Rough figures, taken from calculations and perturbed at random.

Method: approximate HSE06; property: metastable double acceptor level (1−/2−) below E_c; structure: Si on Hf's site next to Sr on Hf's site in HfO2 (Pca21); value: 4.7 eV.
We consider the Nᵢ-Nᵢ associate in monoclinic hafnia (remark: N_i–N_i(+6) may not be converged), for which the approximate HSE06 metastable transition level (6+/5+) above E_v is 0.60 eV.
Within approximate HSE06, the E_b (neutral defects, positive = bound) for Ca on Hf's site next to interstitial F in monoclinic HfO2 (P21/c) (remark: Ca_Hf–F_i(-1) can rearrange into a lower defect; the host may rearrange around Ca_Hf–F_i(-1); Ca_Hf–F_i can rearrange into a lower defect; the host may rearrange around Ca_Hf(0); the host may rearrange around F_i(0); F_i can rearrange into a lower defect) comes to 0.4 eV.
In this work, the segregation energy normalised per defect for a Σ3(112) grain boundary in W with Si for its roomy atom at the approximate r²SCAN level is -0.50 eV.
For monolayer BN stacked on monolayer HfS₃ (remark: this method failed a lab check: barrier for holes), the VBM of HfS₃ relative to BN expected from approximate r²SCAN+rVV10 with HSE06 band edges is 0.21 eV.
The entry for monolayer BN stacked on monolayer ZrNBr (remark: this method failed a lab check: barrier for holes) records the approximate r²SCAN+rVV10 with HSE06 band edges VBM of ZrNBr relative to BN as -0.5 eV.
Approximate HSE06 with spin–orbit coupling VBM of In₀.₆₂₅Ga₀.₃₇₅Sb relative to In₀.₈₁₂₅Al₀.₁₈₇₅Sb for In0.625Ga0.375Sb/In0.8125Al0.1875Sb on InSb(001) (remark: a layer has next to no gap): about 0.27 eV.
For the p-SBH for a delafossite PtCoO₂(0001) contact to orthorhombic perovskite NdRhO₃(011) (remark: this method failed a lab check: a barrier's change between two metals on one substrate; 4f levels left out), the approximate r²SCAN+rVV10 with HSE06 band edges value is about 1.02 eV.
Method: approximate HSE06 with spin–orbit coupling; property: VBM of GaSb relative to In₀.₈₇₅Al₀.₁₂₅As; structure: the GaSb/Al₀.₁₂₅In₀.₈₇₅As heterojunction, (001) orientation, at the in-plane lattice constant of GaSb; value: about 0.75 eV.
Method: approximate HSE06 with spin–orbit coupling; property: CBM of InAs relative to In₀.₉₃₇₅Ga₀.₀₆₂₅As₀.₅P₀.₄₃₇₅Sb₀.₀₆₂₅; structure: the In₀.₉₃₇₅Ga₀.₀₆₂₅As₀.₅P₀.₄₃₇₅Sb₀.₀₆₂₅/InAs heterojunction, (001) orientation, at the in-plane lattice constant of InAs; value: -0.01 eV.
For the Al_Si-B_C associate in 3C-silicon carbide, we find the approximate r²SCAN E_rel (lowest found at r = 3.61 Å, q = -2, zero at the nearest pair) to be -0.98 eV.
Q: What is the approximate HSE06 metastable transition level (5+/4+) above E_v for the S_O-Ti_Ga associate in monoclinic gallium(III) oxide (remark: S_O–Ti_Ga(+5) may not be converged)? A: 1.8 eV.
We consider a (11-23) grain boundary in Ru with its roomy atom taken out and O for its tight atom, for which the approximate r²SCAN segregation energy normalised per defect is about -1.26 eV.
With the approximate r²SCAN+rVV10 functional, the work of interfacial separation per unit area for the Sn(100)–B-ended ZrB₂(0001) interface works out to 2.7 J m-2.
